Surrogate-model predictions

At the ML-predicted r2SCAN+rVV10 level, cubic ScPt3 (100) on a cubic NaF (100) substrate (remark: this method failed a lab check: work of separation) shows a work of separation of 0.6 J/m².